Surrogate-model predictions

surrogate r2SCAN+rVV10 predicts that hexagonal ZnS(0001)A [4H polytype] on a trigonal Pr2O3(0001) substrate has an interface separation energy of 1 J/m². surrogate r2SCAN+rVV10 predicts that anti-CdI2-type Ta2C(01−11) with a Ni(001) overlayer (remark: this method has passed no lab check, and failed one on pairs that react) has a work of interfacial separation per unit area of 4.5 J/m². surrogate r2SCAN+rVV10 predicts that Zr(0001) on Ti-ended Ti2AlC(0001) (211 MAX structure) (remark: this method has passed no lab check, and failed one on pairs that react) has a work of interfacial separation per unit area of 4 J/m². surrogate r2SCAN+rVV10 gives MAX-phase Zr2InN(0001) on a hexagonal AuSn(0001) substrate an interface separation energy of 3.5 J/m². surrogate r2SCAN+rVV10 predicts that orthorhombic Na2PtO2(011) on an orthorhombic Si2N2O(110) substrate has an interface separation energy of 1.8 J/m². surrogate r2SCAN+rVV10 predicts that tetragonal Mo2N(001) on a tetragonal Ni3P(110) substrate has an interface separation energy of 3.3 J/m². surrogate r2SCAN+rVV10 gives α-W(110) on a tetragonal Fe2B(001) substrate an interface separation energy of 5.8 J/m². surrogate r2SCAN+rVV10 gives rock salt-type NbN(001) with a Sr(001) overlayer (remark: this method has passed no lab check, and failed one on pairs that react) a work of interfacial separation per unit area of 1.2 J/m². surrogate r2SCAN+rVV10 predicts that tetragonal HfH2(101) on a rhombohedral Al2O3(01-12) substrate (remark: this method failed a lab check: work of separation) has an interface separation energy of 1.2 J/m². surrogate r2SCAN+rVV10 predicts that I-42d CuAlS2(110) on Pnma GdAlO3(001) has an interface separation energy of 1.8 J/m². surrogate r2SCAN+rVV10 gives hexagonal NbSe2(0001) on an α-Ti2Se(110) substrate an interface separation energy of 2.5 J/m². surrogate r2SCAN+rVV10 predicts that anti-ThCr2Si2-type La2BiO2(101) on a cubic Ca(100) substrate has an interface separation energy of 1.8 J/m². surrogate r2SCAN+rVV10 predicts that cubic NaCl(100) on a rhombohedral Al4C3(0001) substrate has an interface separation energy of 0.3 J/m². surrogate r2SCAN+rVV10 predicts that Pm-3m SrTl(100) on Pm-3m CsAu(110) (remark: this method failed a lab check: work of separation) has an interface separation energy of 0.8 J/m². surrogate r2SCAN+rVV10 predicts that tetragonal CdAs2(100) on a trigonal Ge2As2Te5(0001) substrate has an interface separation energy of 0.5 J/m². surrogate r2SCAN+rVV10 gives cubic Laves phase YPt2(100) on a cubic SrF2(110) substrate (remark: this method failed a lab check: work of separation) an interface separation energy of 1.2 J/m². surrogate r2SCAN+rVV10 gives rhombohedral MoS2(0001) on an orthorhombic Bi2SiO5(110) substrate an interface separation energy of 0.2 J/m². surrogate r2SCAN+rVV10 predicts that pyrite-type PdAs2(111) on an orthorhombic PdGe(101) substrate has an interface separation energy of 2.1 J/m². surrogate r2SCAN+rVV10 gives chalcopyrite AgGaTe2(110) on a rhombohedral KErS2(10-14) substrate an interface separation energy of 0.5 J/m². surrogate r2SCAN+rVV10 predicts that Pm-3m ThRh3(100) on Fd-3m YIr2(100) has an interface separation energy of 4.4 J/m². surrogate r2SCAN+rVV10 predicts that TiSi2(010) [Cmcm] on a cubic Co2MnGa(100) substrate has an interface separation energy of 4.5 J/m². surrogate r2SCAN+rVV10 predicts that P63/mmc CuS(0001) on I4/mmm CaO2(001) (remark: this method failed a lab check: work of separation) has an interface separation energy of 0.7 J/m². surrogate r2SCAN+rVV10 gives orthorhombic YGe(111) on a face-centered cubic Au(111) substrate an interface separation energy of 2.2 J/m². surrogate r2SCAN+rVV10 gives R-3m CuRhO2(10-11) on P42/mnm MgF2(100) an interface separation energy of 1.1 J/m². surrogate r2SCAN+rVV10 gives C2/m CuAl(11-2) on Pm-3m VTc(110) an interface separation energy of 4.1 J/m². surrogate r2SCAN+rVV10 gives tetragonal Pt3Ge(112) on a cubic Pd3Sn(110) substrate an interface separation energy of 3.4 J/m². surrogate r2SCAN+rVV10 gives tetragonal Y2BiO2(103) on a tetragonal CrO2(100) substrate an interface separation energy of 2.1 J/m². surrogate r2SCAN+rVV10 predicts that α-Co2Si(001) on a monoclinic Pt6Si5(001) substrate has an interface separation energy of 3.6 J/m². surrogate r2SCAN+rVV10 gives trigonal MgI2(01-11) on a tetragonal BaTe3(001) substrate an interface separation energy of 0.3 J/m². surrogate r2SCAN+rVV10 predicts that Chevrel-phase Mo3Te4(10-11) on an orthorhombic Ru2Si(010) substrate has an interface separation energy of 1.6 J/m². surrogate r2SCAN+rVV10 predicts that B35 CoSn(10-10) on an orthorhombic CuSe2(001) substrate has an interface separation energy of 1.9 J/m². surrogate r2SCAN+rVV10 predicts that monoclinic CaTiSiO5(100) on a hexagonal CaAgP(10-10) substrate has an interface separation energy of 1.1 J/m².